At the ML-r2SCAN level, ZrTiMn11 (space group Imm2) shows an ω_p of 1.1 eV.
According to ML-r²SCAN+U+rVV10, V6O7F5 (space group Pm) has an ω_p of 0.5 eV.